# ML estimates for real and hypothetical materials

monoclinic CaNi$_4$GeRu$_2$ (P2$_1$/c, no. 14) was studied in ML-DFT (r2SCAN), where its −Re(ε)/Im(ε) at a wavelength of 633 nm equals 0.24.